Calculated results with some random noise added

approximate r2SCAN run on C (Fd-3m), Au migration by the interstitial mechanism, diamond-cubic, charge -1 finished: rate-limiting migration barrier (in all three dimensions) = 7.88 eV
approximate HSE06 run on β-Ga2O3, S on O's site next to interstitial H (remark: S_O–H_i(+5) may not be converged; the host may rearrange around S_O–H_i(+5); S_O(+4) may not be converged; the host may rearrange around S_O(+4)) finished: charge-conserving binding energy for S_O(+4) + H_i(+1) → S_O–H_i(+5) = -1.07 eV
approximate HSE06 run on w-AlN, Zr on Al's site next to interstitial H finished: ε(0/-1) referenced to the valence band edge = 4.97 eV
approximate HSE06 run on monoclinic HfO2 (P21/c), C_O-Ta_Hf complex finished: thermodynamic +4/+3 level above the valence band = 2.31 eV
approximate HSE06 run on HfZrO4 (Pc), C_O-La_Zr pair, an ordered alloy finished: energy released by the reaction C_O(0) + La_Zr(-1) → C_O–La_Zr(-1) = 0.69 eV
approximate r2SCAN run on YF3, interstitial C atoms carrying total charge +4, orthorhombic finished: energy barrier for diffusion (excluding formation) (along [0 1 0]) = 1.57 eV
approximate HSE06 run on hexagonal La2O3 (P-3m1), Si_La-V_O complex finished: binding energy for Si_La(+1) + v_O(+1) → Si_La–v_O(+2) = 0.48 eV
approximate HSE06 run on rock-salt MgO, single Mg vacancy in the first coordination shell of a vacancy on the Mg sublattice (remark: the host may rearrange around v_Mg–v_Mg(+1); a lower state of v_Mg–v_Mg(+1) may be missing) finished: binding energy (positive if they attract) (v_Mg(0) + v_Mg(+1) → v_Mg–v_Mg(+1)) = 1.22 eV
approximate HSE06 run on silicon, N interstitial immediately neighbouring one N atom in an interstitial position finished: energy gain upon N_i(0) + N_i(0) → N_i–N_i(0) = 4 eV
approximate HSE06 run on zinc-blende ZnSe (F-43m), vacancy left by a missing Se atom next to substitutional Cl on the Se site (remark: the host may rearrange around Cl_Se–v_Se(+1)) finished: ε(+3/+1) referenced to the valence band edge = 0.38 eV
approximate HSE06 run on monoclinic ZrO2, complex of an aluminum atom occupying a zirconium site and a Si_Zr substitution (remark: some electrons of Si_Zr(-2) may be the host's own) finished: binding energy evaluated at the conduction band's bottom = 0.2 eV
approximate r2SCAN run on Ag (Fm-3m), cobalt migration by the vacancy mechanism, fcc, on Ag's site, paired with a vacancy of Ag finished: long-range migration barrier (in all three dimensions) = 0.55 eV
approximate HSE06 run on ZrSiO4 (I41/amd), F on O's site next to N on O's site finished: binding energy at E_F = mid-gap = 0.65 eV
approximate r2SCAN run on Sc2O3 (Ia-3), interstitially diffusing Pd carrying total charge 0, bixbyite finished: migration barrier (in all three dimensions) = 1.01 eV
approximate HSE06 run on anatase TiO2, nearest-neighbour configuration of Mg substituting for Ti and one F atom in place of a host O atom (remark: the host may rearrange around F_O–Mg_Ti(+1)) finished: energy of the +1/-1 transition above the valence band top = 1.27 eV
approximate HSE06 run on α-Al2O3 (R-3c), substitutional Hf on the Al sublattice beside Ga in place of one Al atom (remark: some electrons of Ga_Al–Hf_Al(-3) may be the host's own) finished: transition level below conduction band (-1/-3) = 0.26 eV